Estimates, from a fitted model

For each compound: ML-estimated formation energy [eV/atom]; ML-estimated thermal conductivity k [W/(cm K)]; ML-estimated Debye temperature [kelvins]; ML-estimated volume per atom [Å³/atom]; ML-estimated compression modulus [gigapascals]
ScAg3 = -0.21, 0.54, 250, 17.86, 94
DyO2 = -3.36, 0.052, 420, 12.64, 177
LuO12 = -0.51, 0.015, 240, 15.11, 18.1
Ni2PdSi = -0.50, 0.12, 430, 11.82, 202
CaRu3 = 0.06, 0.18, 290, 16.79, 157
VSb2S4 = -0.52, 0.011, 230, 21.9, 32.2
Ni3N2 = 0.03, 0.29, 460, 9.22, 202
Cu4N6O19 (space group P3) = -0.38, 0.025, 260, 12.55, 17.1
BiS0.14Se0.86I = -0.36, 0.0057, 130, 31.7, 23.3
K2O5 = -0.82, 0.013, 250, 17.35, 20.4
K2EuZrTeS3 = -1.82, 0.011, 220, 28.5, 34.3
Ge0.25Si0.75Te2 = -0.15, 0.014, 160, 32.0, 21.2
CeBe9P7 = -0.63, 0.10, 610, 13.71, 97
Sr2CaF6 = -4.22, 0.037, 400, 15.25, 72
Cl2O11Ti6 = -3.09, 0.040, 490, 13.38, 90
B3LiNa2O30Si12 = -2.99, 0.023, 610, 11.89, 72